Provenance: each value below was estimated by a machine-learned model emulating the named method, and none was calculated or measured. Some random noise has been added.

Turning to substitutional Bi at the interface that Si(001) forms with ZrAg (relaxed from COD 1509569) (remark: an idealized interface), the surrogate r2SCAN segregation energy (negative when the best interface site is more stable than a site inside the semiconductor) amounts to -1.55 eV.
Note on Ga(010) on rhombohedral trifluoride-structured AlF3(10-10) with C at 5.8 atoms per nm² where the two meet (remark: not checked against measurements): relaxed work of separation (cost per unit area of detaching the film, with the impurity on the more favourable face) with surrogate r2SCAN is 0.3 J/m^2.
Q: What is the surrogate HSE06 total binding energy (neutral cluster relative to all its separate neutral parts, positive if bound) for a vacancy whose nearest neighbours include two Se and two C in α-Ge? A: about 5.02 eV.
According to surrogate r2SCAN, the interfacial segregation energy for substitutional Zn where BaSi meets Si(001) (remark: an idealized interface) equals -2.0 eV.
Surrogate HSE06 | a complex of Au at an interstitial site and Au at an interstitial site in anatase O2Ti (I41/amd, tetragonal) | binding energy (positive if they attract) (between neutral defects) | 0.45 eV
When the Ta_Ge–H_Ge pair in zinc-blende Si0.5Ge0.5 (an ordered alloy) is treated with surrogate HSE06, the binding energy for neutral defects (energy cost of separating the pair) is 2.4 eV.
When Cd on Ga's site next to La on In's site in InGaZnO4 (P2/m, an ordered alloy) is treated with surrogate HSE06, the binding energy (positive if they attract) (between neutral defects) is 0.2 eV.
Surrogate HSE06 binding energy of the complex for neutral pair from neutral constituents (energy cost of separating the pair) for the F-C pair (F_i–C_i) in rutile TiO2: about 2.9 eV.
Modelling a film of Cu(001) on SiC(11-20) (4H type) with 2.8e14 O atoms per square centimetre at the interface (remark: not checked against measurements) with surrogate r2SCAN, one finds that the relaxed film-substrate work of separation is 2.5 J/m^2.
